These calculated values have been blurred a little, so none is exact.

The approximate r²SCAN+rVV10 with HSE06 band edges number for the CBO (Bi2MoO6 relative to AlGaAs2) of Bi2MoO6(100) on an AlGaAs2(112) [zincblende (110)] substrate is -1.5 eV.
For Pnma SrCaSn(001) on P42/mnm GeO2(101), the approximate r²SCAN+rVV10 with HSE06 band edges CBO (SrCaSn relative to GeO2) is about 0.32 eV.
This section concerns CaZn2As2(0001) on a BaS3(100) substrate, whose CBO (CaZn2As2 relative to BaS3) in approximate r²SCAN+rVV10 with HSE06 band edges is 0.30 eV.
In the approximate r²SCAN+rVV10 with HSE06 band edges description of Cu2S(100) on an AlInP2(100) [zincblende (110)] substrate, the CBO (Cu2S relative to AlInP2) is about -0.86 eV.
In approximate r²SCAN+rVV10 with HSE06 band edges, the CBO (HfO2 relative to BaTe3) associated with P42/nmc HfO2(001) on P-421m BaTe3(001) is 2.60 eV.
Question: For Sr2ZnN2(001) on a Ba2CaWO6(110) substrate, what is the CBO (Sr2ZnN2 relative to Ba2CaWO6) in approximate r²SCAN+rVV10 with HSE06 band edges? Answer: -0.2 eV.
With approximate r²SCAN+rVV10 with HSE06 band edges, the CBO (Mg2PN3 relative to ZnTe) for Mg2PN3(100) on a ZnTe(110) substrate is 3.02 eV.
Checked the approximate r²SCAN+rVV10 with HSE06 band edges CBO (ZrO2 relative to AgTaF6) for P42/nmc ZrO2(001) on P42/mcm AgTaF6(001) and got 0.41 eV.
This section concerns Ba3P4(110) on a CuFeO2(01-12) substrate, whose CBO (Ba3P4 relative to CuFeO2) in approximate r²SCAN+rVV10 with HSE06 band edges is 0.17 eV.
With exchange and correlation described by approximate r²SCAN+rVV10 with HSE06 band edges, the CBO (BeS relative to Al2O3) for F-43m BeS(110) on R-3c Al2O3(01-12) is about -0.99 eV.
Evaluating the CBO (ScAl3N4 relative to LaInO3) for Cm ScAl3N4(010) [wurtzite (11-20)] on Pnma LaInO3(110) with approximate r²SCAN+rVV10 with HSE06 band edges gives about 2.16 eV.
Here the CBO (SrBi2Ta2O9 relative to AlP) for SrBi2Ta2O9(100) on an AlP(100) substrate is given by approximate r²SCAN+rVV10 with HSE06 band edges as -1.03 eV.
What does approximate r²SCAN+rVV10 with HSE06 band edges give for the CBO (SrZrO3 relative to CaNb2O4) of Pnma SrZrO3(010) on Pbcm CaNb2O4(100)? about -0.8 eV.
In the approximate r²SCAN+rVV10 with HSE06 band edges description of Y2Si2O7(010) on a cubic ZrO2(111) substrate, the CBO (Y2Si2O7 relative to ZrO2) is 1.50 eV.
We consider Si(100) on a CoCr2O4(100) substrate, for which the approximate r²SCAN+rVV10 with HSE06 band edges CBO (Si relative to CoCr2O4) is about -1.58 eV.
The table lists the approximate r²SCAN+rVV10 with HSE06 band edges CBO (PbZrO3 relative to Ag2O) for Pbam PbZrO3(100) on Pn-3m Ag2O(110) as about 1.75 eV.
